# ML estimates for possibly hypothetical materials (not first-principles results)

Al28Si7Sn8Sb15 (space group #140) | ML-r2SCAN+rVV10 | ΔHf: -0.04 eV atom⁻¹
NaAs3 (space group #1) | ML-HSE06 | ΔHf: -0.25 eV atom⁻¹